Machine-learning estimates, not calculations

{"compound": "Pmmn Cu3Ge(100) on P63/mmc Tc(0001)", "method": "ML-estimated r2SCAN+rVV10", "separation work [J m-2]": 4.3}
{"compound": "film of tetragonal TiAl3 (101) on cubic NaCl (100)", "method": "ML-estimated r2SCAN+rVV10", "remark": "this method failed a lab check: work of separation", "separation work [J m-2]": 0.3}